Values estimated by a neural network for real and hypothetical materials (not simulated directly):

Formula; Space group; Case; Functional; Adsorption energy of Cl by RPBE [eV]
rhombohedral SnIr2O6; R-3m, no. 166; (0001)-oriented surface; ML-RPBE; 0.23